Surrogate-model predictions

When C15 YPt2(110)/orthorhombic MgGeN2(010) is calculated with estimated r2SCAN+rVV10 (remark: this method failed a lab check: work of separation), the work of separation (WoS) is 2.1 J m⁻². We ran estimated r2SCAN+rVV10 on Nb(110)/MoN-terminated MoN(11−20) (δ-MoN structure) (remark: this method has passed no lab check, and failed one on pairs that react) and found that its interfacial cleavage energy is 4.54 J m⁻². We ran estimated r2SCAN+rVV10 on R-3m PtCoO2(01-12) on P63/mmc CrSb(10-10) and found that its work of separation (WoS) is 1.98 J m⁻². We ran estimated r2SCAN+rVV10 on C2/m Ni3Sn4(100) on Fm-3m CeO2(110) (remark: this method failed a lab check: work of separation) and found that its work of separation (WoS) is 1.6 J m⁻². We ran estimated r2SCAN+rVV10 on CuPd(110)/TiSi2(010) (C54 structure) (remark: this method has passed no lab check, and failed one on pairs that react) and found that its interfacial cleavage energy is 3.65 J m⁻². We ran estimated r2SCAN+rVV10 on tetragonal W2B(101)/cubic Yb(100) and found that its work of separation (WoS) is 2.88 J m⁻². When body-centered tetragonal In(001)/hexagonal MnTe(10-10) is calculated with estimated r2SCAN+rVV10 (remark: this method failed a lab check: work of separation), the work of separation (WoS) is 0.54 J m⁻². We ran estimated r2SCAN+rVV10 on bcc Li(110)/orthorhombic Ba2ZnSb2(010) (remark: this method failed a lab check: work of separation) and found that its work of separation (WoS) is 0.7 J m⁻². We ran estimated r2SCAN+rVV10 on α-Ti3SiC2(10-12)/β-Mo2N(001) and found that its work of separation (WoS) is 3.89 J m⁻². When Ti(0001)/LaAlO3(10−14) (rhombohedral perovskite structure) is calculated with estimated r2SCAN+rVV10 (remark: this method failed a lab check: a work of adhesion's change between two substrates), the interfacial cleavage energy is 2.56 J m⁻². We ran estimated r2SCAN+rVV10 on Pnma SrSnO3(010) on P42/nmc Zn3P2(001) and found that its work of separation (WoS) is 1.19 J m⁻². We ran estimated r2SCAN+rVV10 on cubic Fe(110)/wurtzite-derived Zn2PN3(100) (remark: this method failed a lab check: work of separation) and found that its work of separation (WoS) is 1.85 J m⁻². We ran estimated r2SCAN+rVV10 on Bi(0001)/NbN(110) (rock salt structure) (remark: this method has passed no lab check, and failed one on pairs that react) and found that its interfacial cleavage energy is 1.3 J m⁻². We ran estimated r2SCAN+rVV10 on rhombohedral KErS2(0001)/trigonal Li2CeP2(0001) and found that its work of separation (WoS) is 0.61 J m⁻². We ran estimated r2SCAN+rVV10 on CrB-type TaB(111)/orthorhombic Ti3B4(001) and found that its work of separation (WoS) is 3.68 J m⁻². When bcc Cr(100)/orthorhombic YGe3(010) is calculated with estimated r2SCAN+rVV10, the work of separation (WoS) is 3.11 J m⁻². We ran estimated r2SCAN+rVV10 on cubic ZnS(111)B/rhombohedral Sb2Te3(0001) and found that its work of separation (WoS) is 0.38 J m⁻². We ran estimated r2SCAN+rVV10 on P6/mmm MgB2(10-11) on P63/mmc Cr2AlC(0001) and found that its work of separation (WoS) is 4.26 J m⁻². When bcc W(110)/orthorhombic YSi(010) is calculated with estimated r2SCAN+rVV10, the work of separation (WoS) is 2.72 J m⁻². When fcc Au(110)/rock-salt LiI(100) is calculated with estimated r2SCAN+rVV10 (remark: this method failed a lab check: work of separation), the work of separation (WoS) is 0.61 J m⁻². When Fdd2 Ba3P4(110) on P63mc InN(11-20) is calculated with estimated r2SCAN+rVV10, the work of separation (WoS) is 1.13 J m⁻². We ran estimated r2SCAN+rVV10 on hexagonal SrPd5(0001)/cubic ZrRh3(100) and found that its work of separation (WoS) is 4.43 J m⁻². We ran estimated r2SCAN+rVV10 on bcc Li(110)/rhombohedral MoB2(10-11) and found that its work of separation (WoS) is 3.21 J m⁻². We ran estimated r2SCAN+rVV10 on Mo(110)/MoN(10−10) (δ-MoN structure) (remark: this method has passed no lab check, and failed one on pairs that react) and found that its interfacial cleavage energy is 4 J m⁻². When cubic LaPb3(111)/cubic Li2Te(111) is calculated with estimated r2SCAN+rVV10 (remark: this method failed a lab check: work of separation), the work of separation (WoS) is 0.44 J m⁻². When fcc Al(100)/trigonal MgCl2(0001) is calculated with estimated r2SCAN+rVV10 (remark: this method failed a lab check: work of separation), the work of separation (WoS) is 0.2 J m⁻². When AlB2-type YSi2(10-10)/cubic ScNiBi(110) is calculated with estimated r2SCAN+rVV10 (remark: this method failed a lab check: work of separation), the work of separation (WoS) is 1.81 J m⁻². When tetragonal MnGa(001)/β-ZrMo2O8(001) is calculated with estimated r2SCAN+rVV10 (remark: this method failed a lab check: work of separation), the work of separation (WoS) is 2.37 J m⁻². We ran estimated r2SCAN+rVV10 on I41/amd Sn(110) on P4/mmm MnAl(001) and found that its work of separation (WoS) is 2.56 J m⁻². When cubic YPd3(110)/pyrite-type PtAs2(110) is calculated with estimated r2SCAN+rVV10 (remark: this method failed a lab check: work of separation), the work of separation (WoS) is 3.02 J m⁻². When P6/mmm ZrB2(0001) on P63/mmc Sc2O2S(0001) is calculated with estimated r2SCAN+rVV10 (remark: this method failed a lab check: work of separation), the work of separation (WoS) is 2.07 J m⁻². When Pb(111) on Sn-ended CaSnO3(010) (orthorhombic perovskite structure) is calculated with estimated r2SCAN+rVV10 (remark: this method failed a lab check: a work of adhesion's change between two substrates), the interfacial cleavage energy is 0.83 J m⁻².